LiCuAlBSe$_4$ in Pc; ML-r2SCAN meta-GGA; electronic permittivity by r2SCAN 6.27
81SiO$_2$·19Sc$_2$O$_3$ glass; ML-r2SCAN meta-GGA (remark: a learned potential made the glass); predicted gap with tail states 4.32 eV